Estimated by a model fitted to DFT

NbB2(11-20) on a GdScO3(100) substrate by ML-r2SCAN+rVV10 (remark: this method failed a lab check: work of separation) -> work of separation 1.73 J/m²
interface between Ca(111) and Li2O(110) (antifluorite type) by ML-r2SCAN+rVV10 (remark: this method failed a lab check: a work of adhesion's change between two substrates) -> work of separation 0.88 J/m²
Y4C5(010) on a Nb2Se(001) substrate by ML-r2SCAN+rVV10 -> work of separation 2.08 J/m²
Au(100) on an AlB2-type YSi2(10-11) substrate by ML-r2SCAN+rVV10 -> work of separation 2.24 J/m²
hexagonal NbN(10-10) on a Ti(0001) substrate by ML-r2SCAN+rVV10 -> work of separation 4.9 J/m²
Pmc21 AlGaN2(010) [wurtzite (10-10)] on P21/c Pb2O3(10-1) by ML-r2SCAN+rVV10 -> work of separation 1.45 J/m²
interface between Al(001) and SrO(001) (rock salt type) by ML-r2SCAN+rVV10 (remark: this method failed a lab check: a work of adhesion's change between two substrates) -> work of separation 0.98 J/m²
ScAl3(111) on a CoSi2(111) substrate by ML-r2SCAN+rVV10 -> work of separation 2.61 J/m²
Pm-3m TiRe(110) on Fd-3m LaMg2(111) by ML-r2SCAN+rVV10 -> work of separation 2.92 J/m²
Ag(110) on an AlN(0001)A substrate by ML-r2SCAN+rVV10 (remark: this method failed a lab check: work of separation) -> work of separation 1.41 J/m²
CdCN2(11-20) on a KBr(110) substrate by ML-r2SCAN+rVV10 -> work of separation 0.62 J/m²
HfIr3(100) on a TlInS2(10-12) substrate by ML-r2SCAN+rVV10 (remark: this method failed a lab check: work of separation) -> work of separation 2.5 J/m²
NbP(101) on a NdMg2(110) substrate by ML-r2SCAN+rVV10 -> work of separation 2.91 J/m²
SiO2(001) [P4_32_12] on a La2Sn2O7(100) substrate by ML-r2SCAN+rVV10 -> work of separation 2.97 J/m²
Sm(0001) on a RbTmS2(10-14) substrate by ML-r2SCAN+rVV10 (remark: this method failed a lab check: work of separation) -> work of separation 1.45 J/m²
Fm-3m VN(100) on Pnma PrScO3(100) by ML-r2SCAN+rVV10 (remark: this method failed a lab check: work of separation) -> work of separation 1.41 J/m²